AlGa5Fe (P4/mbm) by ML-DFT (PBEsol) → ρ(300 K) 54 μΩ cm
V2WB2 (P4/mbm) by ML-DFT (PBEsol) → ρ(300 K) 13.7 μΩ cm
MgZr3O (Pm-3m) by ML-PBEsol with spin–orbit coupling → ρ(300 K) 50 μΩ cm
Hf6Sn3C4 (P63/mmc) by ML-DFT (r2SCAN) → ρ(300 K) 17.3 μΩ cm